Surrogate-model predictions for materials that may not exist (not calculations).

With ML-r²SCAN+rVV10, we obtain for Ag2ZnSnSe3S (space group Pc, No. 7) a shear modulus G of 14.7 GPa.
Calculations on Cs8Au5H (space group I-4, No. 82) with ML-DFT-r2SCAN yield a shear modulus G of 4.62 GPa.
Calculations on Mg2Ni3Si Laves phase with ML-r²SCAN+rVV10 yield a shear modulus G of 89 GPa.
Calculations on Y2ThNi2 (space group Immm) with ML-DFT-r2SCAN yield a shear modulus G of 21.7 GPa.